Predictions of a model fitted to DFT (not first-principles results).

## RbHoSe2(10-14) (R-3m) grown on Li2Se(110) (Fm-3m)
ML-r2SCAN+rVV10 with HSE06 band edges results
remark: 4f levels left out
valence band step from Li2Se to RbHoSe2: 0.45 eV